Surrogate-model predictions

Formula  Space group  System  Method  Result
monoclinic HfO2  -  one Na atom in an interstitial position in the first coordination shell of Y on the Hf sublattice  surrogate HSE06  neutral-state association energy 5.36 eV
α-Al2O3  -  Ga on Al's site next to W on Al's site  ML-estimated HSE06  association energy for Ga_Al(0) + W_Al(+1) → Ga_Al–W_Al(+1) -0.04 eV
4H-SiC  -  substitutional Au on the C sublattice paired with P in place of one Si atom  surrogate HSE06  binding energy (positive if they attract) (Au_C(-3) + P_Si(+1) → Au_C–P_Si(-2)) 2.3 eV
hexagonal GaN  -  K at a site normally held by Ga with S on the N sublattice as its nearest neighbour  ML-HSE06  binding energy (positive if they attract) (K_Ga(-1) + S_N(+1) → K_Ga–S_N(0)) 0.84 eV
monoclinic ZrO2  P21/c  single Ti atom replacing Zr in the first coordination shell of an interstitial Zr atom  ML-predicted HSE06  energy lowering upon pairing, Ti_Zr(-1) + Zr_i(-1) → Ti_Zr–Zr_i(-2) 0.87 eV
α-quartz SiO2  -  As in place of one Si atom paired with a B_Si substitution  surrogate HSE06  binding energy evaluated at the valence band's top 0.01 eV
bixbyite In2O3  -  beryllium atom occupying an indium site paired with a tungsten atom occupying an indium site  estimated HSE06  E_B (neutral) 2.91 eV
monoclinic Ga2O3  -  Hf_Ga-P_O complex  ML-estimated HSE06  binding energy for all-neutral constituents 1.66 eV
wurtzite AlN  -  In_Al substitutional defect paired with an empty Al lattice site at nearest-neighbour distance  ML-estimated HSE06  Fermi-level-dependent binding energy at the conduction band's bottom 0.15 eV